A fitted model's guesses for possibly hypothetical materials (not first-principles results).

amorphous Mg65Sr25Al10 oxide
functional: ML-r2SCAN+rVV10
remark: a learned potential made the glass
Young's modulus: 94 GPa

HfO2–GaZr interface, with 4.5 interfacial O atoms per nm²
functional: ML-r2SCAN
remark: a learned potential made the glass
unrelaxed work of separation: 3.4 J/m²

monoclinic Mo3O2Se4 [Cm]
functional: ML-r2SCAN
bulk modulus: 42 GPa

Pt2SbSe [I4/mmm], (114) surface
functional: an ML model of the study of adsorption in HSE06+D4 (starting from r2SCAN's structures)
adsorption energy of H by HSE06+D4: -0.3 eV

Ga0.75Hf0.25O1.63 glass
functional: ML-r2SCAN+rVV10
remark: a learned potential made the glass
Young's modulus: 122 GPa

Au(001)–wurtzite-structured AlN(11−20) interface
functional: ML-r2SCAN+rVV10 with HSE06 band edges
electron barrier: 3.3 eV

Ir(111)–wolframite-structured MgWO4(010) interface
functional: ML-r2SCAN+rVV10
remark: this method failed a lab check
work of separation: 0.8 J/m²

Hf2Au [I4/mmm]
functional: ML-r2SCAN
bulk modulus: 141 GPa

triclinic trizinc diborate [P1]
functional: ML-r2SCAN
mean electron mass: 0.5 m_e

rhombohedral BH19C3N9O3 [R-3m]
functional: ML-r2SCAN+rVV10
predicted band gap: 4.6 eV

LaRhO3(110) [Pnma]/SrF2(110) [Fm-3m] junction
functional: ML-r2SCAN+rVV10
remark: this method failed a lab check
work of separation: 1.4 J/m²

Rh(111) [Fm-3m]/Ga2AsP(100) [P-4m2] [zincblende (110)] junction
functional: ML-r2SCAN+rVV10
remark: this method failed a lab check
work of separation: 3.0 J/m²

CoAl(110) on B-ended VB2(0001) (aluminium diboride structure)
functional: ML-r2SCAN+rVV10
remark: this method failed a lab check
work of separation: 4.1 J/m²

TiCo3B2 [P6/mmm]
functional: ML-r2SCAN
plasma frequency: 4.2 eV

monolayer antimonene on TiSe2
functional: ML-r2SCAN+rVV10
unrelaxed work of separation: 0.3 J/m²

tetragonal Sc2PtIn8 [P4/mmm], neutral Vac(In), In-rich
functional: ML-r2SCAN
defect formation energy: 0.3 eV

Sr0.5Pb0.5HfO3/PbZrO3 on SrSn0.75Ti0.25O3(001)
functional: an ML model of a dielectric-dependent hybrid+SOC
remark: this method failed a lab check
electron barrier from the first layer into the second: -0.7 eV

(111) cubic ZrCo4Al surface [F-43m]
functional: ML-RPBE
adsorption energy of O by RPBE: -1.1 eV

monoclinic InTeOF7 [P21]
functional: ML-HSE06
predicted band gap: 4.7 eV

tetragonal HfNb2Co2Ni2As4 [I-4]
functional: ML-r2SCAN
energy of formation: -0.6 eV/atom

tetragonal SrCu6Sn2 [P4/mmm]
functional: ML-HSE06
predicted band gap: 0.0 eV

Fe5Al6Si2 [I-43m]
functional: ML-r2SCAN
energy of formation: -0.2 eV/atom

monolayer GeS/Zr(0001)
functional: ML-r2SCAN+rVV10
unrelaxed work of separation: 5.2 J/m²

Fe23Co4Sn20 [P63/mmc]
functional: ML-r2SCAN
predicted band gap: 0.0 eV

tetragonal AcGeTh2N5 [I4/mcm]
functional: ML-r2SCAN
energy of formation: -1.4 eV/atom

tetragonal RbMg4As2P [P4/mmm]
functional: ML-r2SCAN+rVV10
bulk modulus: 35 GPa

monoclinic OsC2BrClO2 [C2/c]
functional: ML-r2SCAN
energy of formation: -0.6 eV/atom

trigonal SrLa3Al9Ga3Ge6 [P3]
functional: ML-r2SCAN
plasma frequency: 3.3 eV

crystalline IrRu on amorphous HfSiO4 with 4.5 O/nm² between them
functional: ML-r2SCAN
remark: a learned potential made the glass; this method failed a lab check
effective work function: 5.7 eV

Ge/Ge0.875Si0.125 heterostructure on a (001) GaAs substrate
functional: ML-HSE06+SOC
remark: this method failed a lab check
hole barrier from the first layer into the second: 0.1 eV

Pt3Te4 contact on diamond(111)
functional: ML-r2SCAN with HSE06 band edges
remark: this method failed a lab check
electron barrier: 4.0 eV

tetragonal Cu4Au5Ga [P4/mmm]
functional: ML-HSE06
predicted band gap: 0.0 eV